ML estimates for known or invented materials (not simulated directly)

Calculations on IrAgPtIn in F-43m with ML-DFT (r2SCAN) yield an unscreened plasma frequency of 5.66 eV.

Calculations on Cs5K5I2Br8 in Cc with ML-r²SCAN+rVV10 yield an electron effective mass of 0.39 m_e.

Calculations on the (001) surface of BeP2 in C2/c (from the bulk band edges) with ML-hybrid DFT (HSE06) yield an ionization potential (IP) of 5.29 eV.

With ML-DFT (r2SCAN), we obtain for SmAuAs2 in Cmce an unscreened plasma frequency of 3.44 eV.

With ML-DFT (r2SCAN), we obtain for Mn at infinite dilution in Au a solution energy relative to the elemental solute of -0.88 eV.

With ML-r²SCAN+rVV10, we obtain for the (010) surface of CaSn3SbP in P21/m a work function Φ of 4.02 eV.

Calculations on Sc5Sn3 on ZnO(000-1) with ML-DFT (r2SCAN) yield a specific interfacial energy of -4.81 J m-2.

With ML-r²SCAN+rVV10 with HSE06 band edges, we obtain for indium phosphide (110) with a Ga2AsP(100) [zincblende (110)] overlayer, fit 3 a band offset VBM(Ga2AsP) − VBM(InP) of 0.33 eV.

With ML-DFT (r2SCAN), we obtain for HoZrPd16C3 in Cm a B_0 of 172 GPa.

Calculations on Ba2OGa3Sn4 in P-4m2 with ML-DFT (r2SCAN) yield an unscreened plasma frequency of 4.54 eV.

With ML-DFT (r2SCAN), we obtain for Sc3PaBOs4Pt2 in P3m1 an unscreened plasma frequency of 2.76 eV.

With ML-DFT (r2SCAN), we obtain for Ba2Ge3O8 in P21 an E_f of -2.35 eV per atom.